Machine-learning estimates for known or invented materials

N9Ti6Y5 (Pm-3m) by ML-r2SCAN => average linear thermal expansivity at room temperature 7.7 ppm/°C
1L h-BN/Ta2Se interface by ML-r²SCAN+rVV10 => unrelaxed interfacial cleavage energy 0.30 J/m^2